Formula & Symmetry & Case & Theory & Remark & Result \\
\hline
amorphous SiO2/HfO2 with an oxide layer of 75% Ra and 25% V & - & - & ML-r2SCAN & a learned potential made the glass; this method failed a lab check; the HfO2 is largely crystalline & threshold voltage shift -1.02 V \\
LiMg$_{3}$TaS$_{3}$O$_{15}$ & R3m & (11$\bar{2}$0)-oriented surface & ML-RPBE & - & E$_{ads}$(Cl) from RPBE 0.4 eV \\
Ga$_{7}$SbSe$_{20}$ & Cm & - & ML-r2SCAN & - & m$_{e}$* 0.6 mₑ \\
NaB$_{3}$As & P$\bar{3}$m1 & - & ML-r2SCAN & - & bulk modulus B$_{0}$ 60 GPa \\
SrIr$_{2}$O$_{6}$ & P$\bar{3}$1m & - & ML-HSE06 & - & m$_{e}$* 4 mₑ \\
TiBi$_{2}$IrRh$_{2}$O$_{12}$ & P4$_{2}$nm & - & ML-r2SCAN & without LO-TO splitting & top zone-centre optical mode 719 1/cm \\
Fm-3m ZrC(100) on Fm-3m CaF2(111) & - & - & ML-r²SCAN+rVV10 with HSE06 band edges & this method failed a lab check & Schottky barrier to the conduction band 3.0 eV \\
Tl$_{2}$OsF$_{6}$ & C2/m & - & ML-r²SCAN+rVV10 & - & hole effective mass m$_{h}$* 15 mₑ \\
AlGe$_{3}$N$_{5}$ & C2/m & (310)-oriented surface & ML-r2SCAN & - & ionisation energy 5.5 eV \\
BiSc(BO3)2 & R-3 & - & ML-r2SCAN & without LO-TO splitting & top zone-centre optical mode 1233 1/cm \\
BaSn$_{2}$GeTe$_{4}$ & P4$_{3}$ & at 300 kelvin & ML-r²SCAN+rVV10 & - & lattice thermal conductivity without isotope scattering 0.6 W m-1 K-1 \\
Y$_{8}$Cu & P$\bar{6}$2m & - & ML-r2SCAN & - & bulk modulus B$_{0}$ 43 GPa \\